crystal, space group, theory, predicted band gap [eV]
Si15H32C15N4O4, No. 9, ML-DD-r2SCANH with spin-orbit coupling, 6.38
Cs2RbK2CuSb2, No. 166, ML-HSE06, 1.64